ML-r2SCAN+rVV10 shifted to the HSE06 gap predicts that S3H10NBr in P21/m has a reciprocal dispersive power of 31.7.
ML-DFT-r2SCAN gives SrYbLiSe3 in Cmcm a polaron mass for electrons of 2.92 m_0.
ML-DFT-r2SCAN predicts that TaRuRh2 in P4/mmm has an unscreened plasma energy (minimum over polarisation directions) of 6.17 eV.
ML-r2SCAN+rVV10 predicts that Mg2VN2 in P-3m1 has an elastic modulus (E) of 190 GPa.
ML-r2SCAN shifted to the HSE06 gap with spin–orbit coupling gives GaMgF5 in Cmm2 a long-wavelength index of refraction of 1.420.
ML-DFT-r2SCAN predicts that Ni8Au3Al in Cm has a Fermi-level spin polarization of -61 %.
ML-r2SCAN+U and HSE06 predicts that Cs2KGeF6 in Immm has a refr. index of 1.474.
ML-DFT-r2SCAN gives Mg6PdIn5 in Cmmm a N(E_F) of 0.344 per eV per atom.
ML-DFT-r2SCAN gives NbTePt in Imma a universal elastic anisotropy index of 1.75.
ML-DFT-r2SCAN predicts that Ca2Co3Mg in P63/mmc has an estimated band gap with SOC of 0.00 eV.
ML-r2SCAN with spin–orbit coupling gives K3AgBr4 in P2/c a spin-splitting coefficient α_CB of 0.0000 eV Å.
ML-r2SCAN+U predicts that Li2GaTi2IrO8 in P212121 (at 300 K) has a 90% thermal conductivity accumulation frequency of 134 cm⁻¹.